ML-r2SCAN predicts that V<sub>Nb</sub><sup>0</sup> in Nb<sub>2</sub>C (niobium hemicarbide) (Pbcn, no. 60) (at the Nb-rich extreme) has an energy of formation of 4.9 eV.